ML-r²SCAN gives In solute in hcp Co at 750 K a free energy of segregation to grain boundaries of -0.59 eV. ML-r²SCAN predicts that La solute in hcp Co at 700 K has a free energy of segregation to grain boundaries of -1.80 eV. ML-r²SCAN predicts that N-doped Mo at 650 K has a free energy of segregation to grain boundaries of -2.13 eV. ML-r²SCAN gives Sn in Mo at 600 K a free energy of segregation to grain boundaries of -0.92 eV. ML-r²SCAN gives Ru-doped Pd at 600 K a free energy of segregation to grain boundaries of -0.16 eV. ML-r²SCAN predicts that Ta-doped Pd at 650 K has a free energy of segregation to grain boundaries of -0.04 eV. ML-r²SCAN gives Cr in Ag at 700 K a free energy of segregation to grain boundaries of -0.03 eV. ML-r²SCAN predicts that Li-doped Pt at 600 K has a free energy of segregation to grain boundaries of 0.02 eV. ML-r²SCAN predicts that Cr-doped Cu at 750 K has a free energy of segregation to grain boundaries of -0.30 eV. ML-r²SCAN gives Mg-doped Ir at 900 K a free energy of segregation to grain boundaries of -0.38 eV. ML-r²SCAN predicts that Sn-doped Pd at 550 K has a free energy of segregation to grain boundaries of -0.25 eV. ML-r²SCAN predicts that Br solute in hcp Co at 500 K has a free energy of segregation to grain boundaries of -1.13 eV. ML-r²SCAN predicts that Mg-doped Ni at 400 K has a free energy of segregation to grain boundaries of -0.61 eV. ML-r²SCAN predicts that As-doped Al at 500 K has a free energy of segregation to grain boundaries of -0.49 eV. ML-r²SCAN gives I in Al at 800 K a free energy of segregation to grain boundaries of -1.76 eV. ML-r²SCAN predicts that I-doped Ni at 450 K has a free energy of segregation to grain boundaries of -1.35 eV.